To the reader: each result here is what a machine-learned model estimates the named functional would give, not a calculation or measurement. Some random noise has been added.

We report the estimated r2SCAN relaxed adhesion energy (work per area to split the interface, minimized over which surface keeps the impurity) for the Cu(001)/VN(110) (rock salt structure) stack with 12.7 atoms/nm² of Ti between the layers (remark: not checked against measurements) as 3.5 J/m2.
Estimated r2SCAN predicts the interfacial work of separation for Mg(0001) on B-ended ScB2(11-21) (aluminium diboride structure) with H at an areal density of 4.8 nm^-2 where the two meet (remark: not checked against measurements) to be 1.7 J/m2.
The short answer is that the estimated r2SCAN relaxed adhesion energy (work per area to split the interface, minimized over which surface keeps the impurity) for Pb(001) in contact with N-ended antiperovskite-type Ti3AlN(001) across an interface containing 8.2 atoms of S per square nanometre (remark: not checked against measurements) is about 0.6 J/m2.
Within the estimated r2SCAN approximation, the relaxed work of separation for a film of Rh(111) on rhombohedral perovskite-type LaAlO3(10-10) with a sheet density of 6.4e14 B atoms per cm² at the interface (remark: not checked against measurements) takes the value about 1.3 J/m².
For NiAl(110)/Y-ended YB2(0001) (aluminium diboride structure) with B at an areal density of 8.5 nm^-2 between film and substrate (remark: not checked against measurements), the relaxed separation energy per unit area expected from estimated r2SCAN is 2.60 J/m².
Our estimated r2SCAN+rVV10 estimate of the relaxed work of separation for the interface between Tl(0001) and PtCoO2(11-20) (delafossite structure) containing Cl at a coverage of 3/4 ML (remark: this method has passed no lab check, and failed one on pairs that react) is about 0.84 J/m2.
For the NiAl(110)/CuAl2-type Ni2B(112) stack with F impurities at 5.3e14 cm⁻² between the layers (remark: not checked against measurements), estimated r2SCAN gives the relaxed film-substrate work of separation as 1.5 J/m2.
With estimated r2SCAN, the work of separation for an overlayer of Au(111) on rhombohedral trifluoride-type AlF3(01-12) with an amount of N equivalent to 1/3 ML at the buried interface (remark: not checked against measurements) is 0.1 J/m².
